Estimated by a model fitted to DFT

According to ML-HSE06, a vacancy of N next to interstitial F in wurtzite GaN (P63mc) has a binding energy E<sub>b</sub> (energy cost of separating the pair) for n-type limit, E<sub>F</sub> = E<sub>c</sub> of 1.6 eV.

At the ML-estimated HSE06 level, the Nb–vacancy pair moving on the C sublattice in 4H-SiC (q=-1) shows a migration barrier of 4.86 eV.

According to estimated r2SCAN, I migration by the vacancy mechanism in GaP (F-43m) (zinc-blende, on P's site, paired with a vacancy of P, charge +3) has a migration barrier of 2.84 eV.

According to ML-predicted HSE06, Fe on Zn's site next to Lu on Zn's site in zinc-blende ZnS (F-43m) has a binding energy E<sub>b</sub> (energy cost of separating the pair) for neutral defects of 0.5 eV.

At the ML-estimated HSE06 level, a defect pair of Zn incorporated on the Si sublattice and La incorporated on the Hf sublattice in hafnon (HfSiO<sub>4</sub>) (remark: shallow levels aren't counted) shows a transition level ε(-1/-2) measured from the VBM of 1.76 eV.

According to ML-HSE06, a defect pair of an interstitial C atom and Lu incorporated on the Hf sublattice in monoclinic HfO<sub>2</sub> has a binding energy E<sub>b</sub> (energy cost of separating the pair) for Lu<sub>Hf</sub><sup>-1</sup> + C<sub>i</sub><sup>-3</sup> → (Lu<sub>Hf</sub>–C<sub>i</sub>)<sup>-4</sup> of -0.43 eV.

According to ML-estimated HSE06, a defect pair of Lu on a lattice site and Be on a lattice site in diamond cubic Si (Fd-3m) has a binding energy E<sub>b</sub> (energy cost of separating the pair) for Be<sub>Si</sub><sup>-2</sup> + Lu<sub>Si</sub><sup>+1</sup> + 2 h⁺ → (Be<sub>Si</sub>–Lu<sub>Si</sub>)<sup>+1</sup> of 1.99 eV.

At the ML-HSE06 level, a defect pair of Re incorporated on the Hf sublattice and Fe incorporated on the Hf sublattice in HfZrO<sub>4</sub> (Pc) (an ordered alloy) shows a binding energy E<sub>b</sub> (energy cost of separating the pair) for Fe<sub>Hf</sub><sup>-1</sup> + Re<sub>Hf</sub><sup>+3</sup> → (Fe<sub>Hf</sub>–Re<sub>Hf</sub>)<sup>+2</sup> of 0.58 eV.

At the ML-HSE06 level, a defect pair of Na incorporated on the Al sublattice and Mg incorporated on the Al sublattice in rhombohedral perovskite LaAlO<sub>3</sub> shows a binding energy E<sub>b</sub> (energy cost of separating the pair) for Mg<sub>Al</sub><sup>-1</sup> + Na<sub>Al</sub><sup>0</sup> → (Mg<sub>Al</sub>–Na<sub>Al</sub>)<sup>-1</sup> of 0.28 eV.

At the surrogate HSE06 level, a defect pair of Cu incorporated on the Sc sublattice and Al incorporated on the Sc sublattice in cubic Sc<sub>2</sub>O<sub>3</sub> shows a binding energy E<sub>b</sub> (energy cost of separating the pair) for E<sub>F</sub> = E<sub>v</sub> + E<sub>g</sub>/2 of 0.32 eV.

At the ML-r2SCAN level, the Mo–vacancy pair moving on the Au sublattice in fcc Au shows a migration barrier of 1.14 eV.

At the estimated HSE06 level, a defect pair of Mn incorporated on the Sn sublattice and Lu incorporated on the Sn sublattice in rutile SnO<sub>2</sub> shows a binding energy E<sub>b</sub> (energy cost of separating the pair) for n-type limit, E<sub>F</sub> = E<sub>c</sub> of -0.17 eV.

At the ML-predicted HSE06 level, a defect pair of an interstitial O atom and Cd incorporated on the Al sublattice in wurtzite AlN (P6<sub>3</sub>mc) shows a binding energy E<sub>b</sub> (energy cost of separating the pair) for Cd<sub>Al</sub><sup>-1</sup> + O<sub>i</sub><sup>0</sup> → (Cd<sub>Al</sub>–O<sub>i</sub>)<sup>-1</sup> of 0.14 eV.

At the ML-estimated r2SCAN level, Te migration by the vacancy mechanism in ZrO2 (P21/c) (monoclinic, on O's site, paired with a vacancy of O, charge +2) shows a migration barrier of 2.72 eV.

According to estimated r2SCAN, Pd<sub>i</sub> migration in zinc-blende GaSb (q=+1) has a migration barrier of 0.26 eV.

According to ML-estimated HSE06, a defect pair of an interstitial H atom and Zn incorporated on the B sublattice in h-BN (remark: shallow levels aren't counted) has a transition level ε(+1/0) measured from the VBM of 0.28 eV.

According to ML-estimated HSE06, a defect pair of an interstitial Fe atom and Li incorporated on the Al sublattice in theta-Al<sub>2</sub>O<sub>3</sub> has a binding energy E<sub>b</sub> (energy cost of separating the pair) for n-type limit, E<sub>F</sub> = E<sub>c</sub> of 0.46 eV.

According to ML-predicted r2SCAN, Mn migration by the vacancy mechanism in ZnO (P63mc) (wurtzite, on Zn's site, paired with a vacancy of Zn, charge -1) has a migration barrier of 1.19 eV.

At the ML-estimated HSE06 level, a defect pair of an interstitial Cl atom and Be incorporated on the W sublattice in 2H-WSe<sub>2</sub> shows a binding energy E<sub>b</sub> (energy cost of separating the pair) for Be<sub>W</sub><sup>-1</sup> + Cl<sub>i</sub><sup>+1</sup> → (Be<sub>W</sub>–Cl<sub>i</sub>)<sup>0</sup> of 1.6 eV.

According to surrogate HSE06, Cu on Ga's site next to Fe on Ga's site in beta-Ga2O3 (C2/m) has a binding energy E<sub>b</sub> (energy cost of separating the pair) for Cu<sub>Ga</sub><sup>+1</sup> + Fe<sub>Ga</sub><sup>+1</sup> → (Cu<sub>Ga</sub>–Fe<sub>Ga</sub>)<sup>+2</sup> of -0.02 eV.

According to ML-predicted HSE06, As on B's site next to F on As's site in cubic BAs (F-43m) (remark: shallow levels aren't counted) has a transition level ε(+2/+1) measured from the VBM of 0.22 eV.

At the ML-HSE06 level, a defect pair of P incorporated on the O sublattice and Cl incorporated on the O sublattice in ZrSiO<sub>4</sub> (I4<sub>1</sub>/amd) (remark: shallow levels aren't counted) shows a transition level ε(+4/+2) measured from the VBM of 1.78 eV.

According to ML-predicted HSE06, He<sub>i</sub> migration in orthorhombic Si<sub>2</sub>N<sub>2</sub>O (q=-2) has a migration barrier of 0.99 eV.

At the ML-predicted HSE06 level, Be on In's site next to Fe on In's site in bixbyite In2O3 (Ia-3) (remark: shallow levels aren't counted) shows a transition level ε(+2/+1) measured from the VBM of 0.37 eV.

According to surrogate HSE06, a defect pair of Y incorporated on the La sublattice and Ta incorporated on the La sublattice in hexagonal La<sub>2</sub>O<sub>3</sub> (remark: shallow levels aren't counted) has a transition level ε(+2/0) measured down from the CBM of 0.87 eV.

At the ML-predicted HSE06 level, a defect pair of a missing In atom and P incorporated on the O sublattice in InGaZnO<sub>4</sub> (P2/m) (an ordered alloy) (remark: shallow levels aren't counted) shows a transition level ε(+4/+2) measured down from the CBM of 1.42 eV.

At the estimated HSE06 level, a defect pair of Y incorporated on the Si sublattice and S incorporated on the O sublattice in low quartz (SiO<sub>2</sub>) shows a binding energy E<sub>b</sub> (energy cost of separating the pair) for S<sub>O</sub><sup>+2</sup> + Y<sub>Si</sub><sup>+2</sup> → (S<sub>O</sub>–Y<sub>Si</sub>)<sup>+4</sup> of 4.36 eV.

At the ML-predicted HSE06 level, Be on Mg's site next to interstitial F in MgO (Fm-3m) (remark: shallow levels aren't counted) shows a transition level ε(0/-1) measured down from the CBM of 5.1 eV.

According to surrogate HSE06, Sc on Ca's site next to interstitial H in CaF2 (Fm-3m) has a binding energy E<sub>b</sub> (energy cost of separating the pair) for neutral defects of 3.86 eV.

According to ML-HSE06, a defect pair of S incorporated on the P sublattice and Ga incorporated on the P sublattice in zinc-blende InP (F-43m) has a binding energy E<sub>b</sub> (energy cost of separating the pair) for Ga<sub>P</sub><sup>-2</sup> + S<sub>P</sub><sup>+1</sup> → (Ga<sub>P</sub>–S<sub>P</sub>)<sup>-1</sup> of 0.55 eV.

According to ML-HSE06, a defect pair of an interstitial F atom and a missing O atom in ceria (CeO<sub>2</sub>) has a binding energy E<sub>b</sub> (energy cost of separating the pair) for V<sub>O</sub><sup>+2</sup> + F<sub>i</sub><sup>-1</sup> → (V<sub>O</sub>–F<sub>i</sub>)<sup>+1</sup> of 1.14 eV.

According to ML-predicted r2SCAN, Zr migration by the interstitial mechanism in YF3 (Pnma) (orthorhombic, charge +2) has a migration barrier of 1.72 eV.